Estimated by a model fitted to DFT

When AgLaOS (001) covered by Sr2Nb5O9 (001) is calculated with estimated r2SCAN+rVV10 (remark: this method failed a lab check: work of separation), the W_sep is 1.5 J/m2. We ran estimated r2SCAN+rVV10 on I-42d CuPN2(110) on Cmcm CaSO4(010) and found that its W_sep is 0.4 J/m2. When Pm-3m CoAl(110) on P63/mmc CaIn2P2(0001) is calculated with estimated r2SCAN+rVV10 (remark: this method failed a lab check: work of separation), the W_sep is 2.3 J/m2. When I41md NbP(101) on Pmmn Ag3Sn(001) is calculated with estimated r2SCAN+rVV10, the W_sep is 2.1 J/m2. When Nb (110) deposited on diamond-type C (110) is calculated with estimated r2SCAN+rVV10 (remark: this method failed its lab check), the W_sep is 5.7 J/m2. When Ta2AlC (0001) covered by TiGe2 (111) is calculated with estimated r2SCAN+rVV10, the W_sep is 3.9 J/m2. When WSi2 (001) covered by ScPt (110) is calculated with estimated r2SCAN+rVV10, the W_sep is 3.5 J/m2. We ran estimated r2SCAN+rVV10 on LaRu2 (111) covered by Nb6C5 (021) and found that its W_sep is 3.4 J/m2. We ran estimated r2SCAN+rVV10 on TbMg (111) covered by Pd13Te3 (111) and found that its W_sep is 3.9 J/m2. When NiGe (001) covered by ErMg (100) is calculated with estimated r2SCAN+rVV10, the W_sep is 3.4 J/m2. We ran estimated r2SCAN+rVV10 on Fm-3m PtIn2(111) on R-3m La2GeI2(0001) (remark: this method failed a lab check: work of separation) and found that its W_sep is 0.3 J/m2. When Ca3WO6 (10-1) covered by Cr3C2 (001) is calculated with estimated r2SCAN+rVV10 (remark: this method failed a lab check: work of separation), the W_sep is 2 J/m2. We ran estimated r2SCAN+rVV10 on Pd (110) covered by AuSn (10-10) and found that its W_sep is 3.3 J/m2. We ran estimated r2SCAN+rVV10 on Pt3Sn(111) on B-ended VB2(0001) (aluminium diboride structure) (remark: this method has passed no lab check, and failed one on pairs that react) and found that its W_sep is 2.9 J/m2. We ran estimated r2SCAN+rVV10 on TiB (210) covered by NbIr (110) and found that its W_sep is 5 J/m2. We ran estimated r2SCAN+rVV10 on NaHoS2 (0001) covered by ScPt3 (100) (remark: this method failed a lab check: work of separation) and found that its W_sep is 1 J/m2. We ran estimated r2SCAN+rVV10 on K2S3 (010) covered by Nb5B6 (010) (remark: this method failed a lab check: work of separation) and found that its W_sep is 3 J/m2. When NbAs2 (20-1) covered by TaC (100) is calculated with estimated r2SCAN+rVV10, the W_sep is 1.4 J/m2. When Cs2Se3 (110) covered by InP (111)B is calculated with estimated r2SCAN+rVV10, the W_sep is 0.9 J/m2. We ran estimated r2SCAN+rVV10 on Im-3m Nb(110) on I4/mcm V5Si3(101) and found that its W_sep is 4.4 J/m2. We ran estimated r2SCAN+rVV10 on BeO (10-10) covered by ZnO (10-10) and found that its W_sep is 0.9 J/m2. We ran estimated r2SCAN+rVV10 on Ti3InN (100) covered by Nb3Sn (100) and found that its W_sep is 3.4 J/m2. When V (110) deposited on Ta-ended Ta2B (001) is calculated with estimated r2SCAN+rVV10 (remark: this method has passed no lab check, and failed one on pairs that react), the W_sep is 5 J/m2. We ran estimated r2SCAN+rVV10 on RbDyS2 (10-11) covered by RbLuSe2 (10-11) and found that its W_sep is 0.6 J/m2. We ran estimated r2SCAN+rVV10 on ZnTe (110) covered by LaInO3 (001) and found that its W_sep is 1.1 J/m2. We ran estimated r2SCAN+rVV10 on Fm-3m NbC(100) on Cmcm Pd3S(001) and found that its W_sep is 2.2 J/m2. We ran estimated r2SCAN+rVV10 on Pm-3n V3Sb(111) on Fm-3m Na2S(111) (remark: this method failed a lab check: work of separation) and found that its W_sep is 0.9 J/m2. We ran estimated r2SCAN+rVV10 on P-6m2 LiPd(10-10) on Cmcm VB(111) and found that its W_sep is 3.4 J/m2. We ran estimated r2SCAN+rVV10 on AlAs (111)A covered by Mg3Sb2 (0001) and found that its W_sep is 1.1 J/m2. We ran estimated r2SCAN+rVV10 on SrRuO3 (010) covered by LaMg (110) and found that its W_sep is 4.1 J/m2. We ran estimated r2SCAN+rVV10 on P63/mmc Re(10-10) on P63/mmc Ti(10-11) and found that its W_sep is 5.4 J/m2. When KBiS2 (10-14) covered by B6As (10-11) is calculated with estimated r2SCAN+rVV10, the W_sep is 1.1 J/m2.